Machine-learning estimates for known or invented materials (not simulated directly)

Formula, Space group, Case, Method, Remark, Result
interface of β-Ga1.5Al0.5O3 with β-AlGa0.5In0.5O3 grown on β-Al0.75In0.25GaO3(001), -, -, an ML model of a dielectric-dependent hybrid with spin–orbit coupling, this method failed a lab check, electron barrier from the first layer into the second -0.2 eV
tetragonal hafnium tantalum carbide (HfTaC2), #123, "Ta–Hf exchange defect, charge: 0", ML-r²SCAN, -, energy to exchange two nearby atoms 0.0 eV
β-AlIn0.25Ga0.75O3/β-AlIn0.5Ga0.5O3 on β-Al1.25In0.5Ga0.25O3(−201), -, -, an ML model of a dielectric-dependent hybrid with spin–orbit coupling, this method failed a lab check, electron barrier from the first layer into the second -0.3 eV
tetragonal copper hafnium telluride (Cu2HfTe4), #111, -, ML-r²SCAN+rVV10, -, predicted band gap 0.0 eV
tetragonal HfZnBi2 intermetallic, #139, (101) facet, ML-r²SCAN, -, work function 4.3 eV
Ni3Sb2S8, Cm, -, ML-r²SCAN+U, -, predicted band gap 0.5 eV
tetragonal Li15Sn2GeSb3, #123, -, ML-r²SCAN, -, plasma frequency 2.8 eV
SrIn₂S₄ (strontium thioindate), No. 70, Nd on the In site, ML-r²SCAN+rVV10 with HSE06 band edges, further charges may be stable; 4f levels left out, transition level above valence band (+1/0) 0.5 eV